Estimates from a network trained on simulations for real and hypothetical materials (not simulated directly):

Task: estimate the ML-r²SCAN+rVV10 result for a-Ir68N22H10 (ρ = 2.378 g/cm³) (remark: a learned potential made the glass).
Answer: Young's modulus of elasticity 182 GPa

Q: What does ML-r²SCAN+rVV10 give for La2(Te2O5)(SeO3)(SeO4) (P1)?
A: The enthalpy of formation is -1.80 eV atom⁻¹.

Q: What does ML-r²SCAN+rVV10 with HSE06 band edges give for Cd(0001)/fluorite-structured SrF2(110)?
A: The electron Schottky barrier is 3.66 eV.

Q: What does ML-r2SCAN meta-GGA give for Ba6Li9Cu22Ni3Ge2 (R-3m)?
A: The shear modulus G is 21.7 GPa.